Surrogate-model predictions

We ran estimated r²SCAN+rVV10 on P6/mmm FeSn(10-10)/R-3m TlSbTe2(0001) (remark: this method failed a lab check: work of separation) and found that its ideal work of separation is 0.7 J/m2.

We ran estimated r²SCAN+rVV10 on I-4 Ni3P(110)/Pm-3m LaPb3(111) and found that its ideal work of separation is 1.9 J/m2.